amorphous Sb91Hf9 oxide by ML-r2SCAN+rVV10 (remark: a learned potential made the glass) => density (d) 5.97 g cm⁻³
interface of β-AlxIn1−xGaO3 (x = 0.75) with β-(AlxGa1−x)2O3 (x = 0.25), strained to β-Ga2O3 (010) by an ML model of a dielectric-dependent hybrid+SOC (remark: this method failed a lab check) => valence band offset (β-Al0.75In0.25GaO3 relative to β-Al0.5Ga1.5O3) -0.06 eV
Na4CdO3 in P21/c by ML-r2SCAN+rVV10 => shear elastic modulus 26.2 GPa
Fm-3m BaF2(110) on F-43m BeS(111)B by ML-r2SCAN+rVV10 (remark: this method failed a lab check) => work of separation (WoS) 1.01 J m⁻²
Ti2TaO6 in P-42_1m, #113 by ML-r2SCAN => αV/3 at room temperature 5.8 10⁻⁶/K
MgB4(100)/Cr2AlC(0001) by ML-r2SCAN+rVV10 (remark: this method failed a lab check) => work of separation (WoS) 3.23 J m⁻²
Ca4MnCl6F in I-4m2 by ML-r2SCAN+U+rVV10 => hole effective mass mh* 6.6 m_0
ordered BaSrSb0.5As0.5 in P4/nmm, #129 by ML-r2SCAN => estimated bandgap 0.00 eV
MgCd4Te5 in P-3c1 by ML-GW (G0W0 from r2SCAN) => estimated bandgap 1.82 eV
NbAs2(10-1)/ε-GaSe(0001) by ML-r2SCAN+rVV10 (remark: this method failed a lab check) => work of separation (WoS) 0.29 J m⁻²
SrCo4Si2 in P4/nmm, (001) surface by ML-r2SCAN => surface energy σ 0.59 J m⁻²
(10-13)-oriented TiNi3Al2 surface in P-3m1, #164 by an ML model of the study of adsorption in HSE06+D4 (starting from r2SCAN's structures) => ΔE_ads of H (HSE06-D4) -0.94 eV